# A fitted model's guesses for materials that may not exist (not first-principles results)

amorphous SiO2/HfO2 with a mixed-oxide dipole layer (75% Cs, 25% Ce) / ML-r²SCAN (remark: a learned potential made the glass; this method failed a lab check; the HfO2 is largely crystalline) / threshold voltage shift ΔVth -1.64 V
amorphous SiO2/HfO2 with a mixed-oxide dipole layer (75% Li, 25% Ba) / ML-r²SCAN (remark: a learned potential made the glass; this method failed a lab check; the HfO2 is largely crystalline) / threshold voltage shift ΔVth -1.07 V
amorphous SiO2/HfO2 with a mixed-oxide dipole layer (75% V, 25% La) / ML-r²SCAN (remark: a learned potential made the glass; this method failed a lab check; the HfO2 is largely crystalline) / threshold voltage shift ΔVth -0.32 V
amorphous SiO2/HfO2 with a mixed-oxide dipole layer (75% Ta, 25% W) / ML-r²SCAN (remark: a learned potential made the glass; this method failed a lab check; the HfO2 is largely crystalline) / threshold voltage shift ΔVth -0.23 V
amorphous SiO2/HfO2 with a mixed-oxide dipole layer (75% Sr, 25% La) / ML-r²SCAN (remark: a learned potential made the glass; this method failed a lab check; the HfO2 is largely crystalline) / threshold voltage shift ΔVth -1.06 V
amorphous SiO2/HfO2 with a mixed-oxide dipole layer (50% Ce, 50% Ho) / ML-r²SCAN (remark: a learned potential made the glass; this method failed a lab check; the HfO2 is largely crystalline) / threshold voltage shift ΔVth -0.42 V
amorphous SiO2/HfO2 with a mixed-oxide dipole layer (50% Ba, 50% Mo) / ML-r²SCAN (remark: a learned potential made the glass; this method failed a lab check; the HfO2 is largely crystalline) / threshold voltage shift ΔVth -0.85 V
amorphous SiO2/HfO2 with a mixed-oxide dipole layer (75% Sm, 25% Be) / ML-r²SCAN (remark: a learned potential made the glass; this method failed a lab check; the HfO2 is largely crystalline) / threshold voltage shift ΔVth -0.40 V